Surrogate-model predictions

rock-salt niobium nitride (100) on top of Ta$_2$Ni(211) | ML-r2SCAN+rVV10 | separation work 3.3 J m⁻²